These notes report only estimates from a machine-learned model of what the named methods would give, not calculations or measurements. Some random noise has been added.

In the case of a complex of a substitutional magnesium dopant and a substitutional zinc dopant in diamond-cubic Ge, the binding energy (positive if they attract) (between neutral defects) from surrogate HSE06 is about 1.0 eV.
What does surrogate HSE06 give for the incremental binding energy (separate cluster and interstitial minus the combined complex, all neutral) of an interstitial silver atom held at a vacant site bordered by two Al in substitutional positions in Ge (germanium)? about 3.1 eV.
With exchange and correlation described by surrogate HSE06, the binding energy (neutral pair from neutral constituents, positive = bound) for the complex formed by Be incorporated on the Si sublattice and Li incorporated on the Si sublattice in zinc blende SiGe (an ordered alloy) is about 0.07 eV.
The pairing energy for neutral defects (positive if bound) for C on Ge's site next to interstitial H in diamond-cubic Ge (Fd-3m), according to surrogate HSE06, is 1.40 eV.
For the binding energy for neutral defects (positive = bound) for a pair made of substitutional lithium and substitutional scandium (Li_Si–Sc_Si) in diamond cubic Si, the surrogate HSE06 value is about 2.93 eV.
Applied to interstitial oxygen added to the In2V cluster in diamond cubic Si, surrogate HSE06 gives the trapping energy (energy released when the neutral cluster binds one more neutral interstitial) as 1.95 eV.
If surrogate HSE06 is used for B_Si–S_Ge in zinc-blende Si0.5Ge0.5 (F-43m, #216, long-range-ordered alloy), the resulting pair binding energy (neutral defects, isolated defects minus complex) is about 1.3 eV.
The surrogate HSE06 result for the incremental interstitial binding energy of the Ru_i defect attached to a dopant-vacancy complex of composition Bi4V in Si (remark: all defects neutral) is about 0.8 eV.
According to surrogate HSE06, the capture energy (drop in energy on adding one neutral interstitial to the neutral cluster) for the Mo_i defect added to a vacant site bordered by four Ge in substitutional positions in diamond cubic Si (Fd-3m) equals about 2.6 eV.
Surrogate HSE06 predicts the binding energy (positive if they attract) (between neutral defects) for Ta on Ge's site next to interstitial Na in zinc-blende SiGe (F-43m, an ordered alloy) to be 0.6 eV.
For reference, the surrogate HSE06 E$_b$ (neutral defects, positive means attraction) for nickel substituting for germanium complexed with interstitial fluorine in zinc-blende SiGe (#216, ordered alloy phase) is 0.97 eV.
For a system consisting of interstitial Cr next to interstitial Nb in zinc-blende SiGe (F-43m, an ordered alloy), the surrogate HSE06 pairing energy for neutral defects (positive = bound) is 0.51 eV.
Within the surrogate HSE06 approximation, the association energy for neutral defects (> 0 is attractive) for a substitutional B dopant adjacent to Zr in an interstitial position in Ge takes the value 1.3 eV.
Here the binding energy E_b for neutral pair from neutral constituents (positive = bound) for a nearest-neighbor Au_Ge–N_i pair in α-Ge is given by surrogate HSE06 as 0.9 eV.
Q: What is the surrogate HSE06 attachment energy (one extra neutral interstitial joining a neutral cluster, positive if bound) for a complex of one vacancy and two C on adjoining lattice sites in diamond cubic silicon after capturing the Co_i defect? A: 3.4 eV.
Note that the surrogate HSE06 total binding energy for a vacancy with one Sb and two C on neighbouring lattice sites in diamond-cubic Ge (No. 227) (remark: all defects neutral) is 2.3 eV.
